# A fitted model's guesses for materials that may not exist (not first-principles results)

Task: estimate the ML-r²SCAN+U shifted to the HSE06 gap result for Na₈Ce₃Si₄Ni₄Mo₆O₄₁ [R3].
Answer: ideal solar cell efficiency for a 0.5 μm thick absorber with direct absorption only 20.0 %